Machine-learning estimates, not calculations

According to estimated r2SCAN+rVV10, monoclinic TiO(20-1) on a rhombohedral Sb(0001) substrate has a work of separation of 1.12 J/m². According to estimated r2SCAN+rVV10, I4/mmm TiAl3(112) on Fm-3m Pt(111) has a work of separation of 5.43 J/m². At the estimated r2SCAN+rVV10 level, α-Pt2Si(100) on a cubic LaB6(111) substrate shows a work of separation of 2.09 J/m². At the estimated r2SCAN+rVV10 level, I4/mmm In(110) on Pm-3m LiTl(100) shows a work of separation of 1.34 J/m². According to estimated r2SCAN+rVV10, hexagonal Nd(0001) on a tetragonal CoGa3(001) substrate has a work of separation of 2.92 J/m². According to estimated r2SCAN+rVV10, tetragonal Mo3B2(201) on an orthorhombic Cu2SnTe3(010) substrate has a work of separation of 2.22 J/m². According to estimated r2SCAN+rVV10, tetragonal TiAl3(001) on a monoclinic Li3TaO4(001) substrate (remark: this method failed a lab check: work of separation) has a work of separation of 1.19 J/m². At the estimated r2SCAN+rVV10 level, α-SnWO4(010) on a rhombohedral MgPSe3(0001) substrate shows a work of separation of 0.18 J/m². According to estimated r2SCAN+rVV10, tetragonal TaP(101) on a hcp Os(10-11) substrate has a work of separation of 5.17 J/m². At the estimated r2SCAN+rVV10 level, cubic FeNi3(110) on a cubic TmAu(111) substrate shows a work of separation of 3.29 J/m². According to estimated r2SCAN+rVV10, Pm-3m ScAl3(110) on Pca21 CoAsS(010) (remark: this method failed a lab check: work of separation) has a work of separation of 2.16 J/m². At the estimated r2SCAN+rVV10 level, tetragonal HfH2(101) on a defect chalcopyrite ZnAl2Te4(100) substrate (remark: this method failed a lab check: work of separation) shows a work of separation of 0.63 J/m². At the estimated r2SCAN+rVV10 level, P63/mmc NiSb(0001) on Cmc21 Cs2Se3(110) (remark: this method failed a lab check: work of separation) shows a work of separation of 1.21 J/m². According to estimated r2SCAN+rVV10, Fm-3m NiSi2(110) on Pm-3m SrMg(110) has a work of separation of 1.91 J/m². According to estimated r2SCAN+rVV10, hexagonal Mg(0001) on an orthorhombic KCuO2(110) substrate (remark: this method failed a lab check: work of separation) has a work of separation of 2.51 J/m². According to estimated r2SCAN+rVV10, Fm-3m ZrN(100) on P4/mmm FePd(001) has a work of separation of 3.6 J/m².